# Output of a DFT surrogate (not calculations)

1. SrIr2Ge (space group R-3m): ML-DFT-r2SCAN interband contribution to ε2 at 1.5 eV 25.7
2. Ga2TeSe (space group P-6m2): ML-r2SCAN+rVV10 and r2SCAN total infrared intensity 463 km/mol
3. LaZnAsN (space group P4/nmm), (112) surface: ML-DFT-r2SCAN mean of the two principal surface stresses (tension positive) 0.48 N/m
4. NiCrRhO4 (space group Imma): ML-r2SCAN+U shifted to the HSE06 gap direct-transition absorption onset at α = 1 × 10⁴ cm⁻¹ 3.18 eV